ML-r²SCAN gives LiVPaS3 (R3c) a m$_{e}$* of 3.1 m_0.